LaAgNb₂O₇ (I4̄m2); ML-r2SCAN+U; formation energy: -2.81 eV/atom
KNaAg₂Se₂ (P3̄m1); ML-r2SCAN+rVV10; formation energy: -0.77 eV/atom
Mn₂Cr₄Te₁₅Se₃S (P4mm); ML-r²SCAN; formation energy: -0.32 eV/atom
Nd₃Cr₃BiTe₃BrO₄ (C2); ML-HSE06; formation energy: -1.96 eV/atom
SrNi₇Zn₂₄Te₃₂ (P1); ML-r2SCANh; formation energy: -0.52 eV/atom
LaRuF6 (R-3); ML-r²SCAN; formation energy: -3.09 eV/atom
C₁₁H₁₉ClNNbOSi (P1̄); ML-r2SCAN+rVV10; formation energy: -0.27 eV/atom
NbZn₄ (Imma); ML-r²SCAN; formation energy: -0.10 eV/atom
AlMo₅O₉ (P3̄); ML-r2SCAN+rVV10; formation energy: -2.12 eV/atom
Nb36PtSi23 (Pmm2); ML-r²SCAN; formation energy: -0.70 eV/atom
Tm₂Cr₂C₃ (C2/m); ML-r²SCAN; formation energy: -0.40 eV/atom
Cu2SbF8 (C2/m); ML-r²SCAN; formation energy: -2.05 eV/atom